hexagonal CrTi2 intermetallic (P63/mmc, #194) by ML-r²SCAN -> plasma frequency along the direction where it is highest 1.95 eV